Estimated by a model fitted to DFT

Q: What does surrogate HSE06 give for a Cu atom at an interstitial site beside Pd in place of one Si atom in c-Si?
A: The charge-conserving binding energy for Pd_Si(-1) + Cu_i(0) → Pd_Si–Cu_i(-1) is 1.05 eV.

Task: estimate the estimated r2SCAN result for the Nb_Ga–V_Ga complex with charge -1 in GaAs in F-43m (zinc-blende).
Answer: hopping barrier for long-range diffusion 2.02 eV

Q: What does ML-predicted r2SCAN give for Ta migration by the vacancy mechanism in GaN in P63mc (wurtzite, on Ga's site, paired with a vacancy of Ga, charge -1)?
A: The migration energy is 2.63 eV.

Task: estimate the ML-estimated r2SCAN result for Sb migration by the interstitial mechanism in AlAs in F-43m (zinc-blende, charge -1).
Answer: diffusion barrier 0.96 eV

Task: estimate the estimated HSE06 result for Mo occupying one W site directly beside the C-on-Se substitution in 2H-WSe2 (remark: shallow levels aren't counted).
Answer: E(0/-1) − E_VBM 0.5 eV

Q: What does ML-HSE06 give for a nearest-neighbor pair of substitutional niobium on the molybdenum sublattice and gallium substituting for molybdenum in bulk 2H-MoS2?
A: The fixed-charge binding energy for Ga_Mo(-2) + Nb_Mo(-1) → Ga_Mo–Nb_Mo(-3) is -0.85 eV.

Q: What does surrogate HSE06 give for a vanadium substitutional on silicon neighboring the chromium interstitial in 4H-SiC in P6$_{3}$mc, No. 186 (remark: shallow levels aren't counted)?
A: The (0/−) thermodynamic transition level above the valence band edge is 2.83 eV.

Task: estimate the ML-predicted HSE06 result for a N interstitial beside Sc at a Zr site in monoclinic ZrO2.
Answer: neutral binding energy 2.48 eV

Task: estimate the estimated HSE06 result for W on the Y site beside substitutional As on the Y sublattice in bixbyite Y2O3.
Answer: binding energy (positive if they attract) (As_Y(+2) + W_Y(+1) → As_Y–W_Y(+3)) 0.65 eV

Task: estimate the ML-HSE06 result for Nb occupying one Hf site with Be occupying one Hf site as its nearest neighbour in monoclinic HfO2.
Answer: binding energy (positive if they attract) (Be_Hf(-2) + Nb_Hf(+1) → Be_Hf–Nb_Hf(-1)) 0.78 eV

Q: What does ML-estimated HSE06 give for Cu replacing a Si atom paired with a P_O substitution in α-quartz SiO2 in P3221?
A: The binding energy of the +1 complex is 6.29 eV.

Q: What does ML-estimated HSE06 give for As on Se's site next to In on Zn's site in cubic ZnSe?
A: The binding energy (attraction positive) for As_Se(0) + In_Zn(+1) → As_Se–In_Zn(+1) is 0.27 eV.